Rough figures, taken from calculations and perturbed at random

| compound | symmetry | system | method | remark | transition level above valence band (+1/0) [eV] |
|---|---|---|---|---|---|
| diamond cubic Si | Fd-3m | C interstitial paired with an extra, interstitial C atom | approximate HSE06 | at or just beyond a band edge in HSE06 | -0.01 |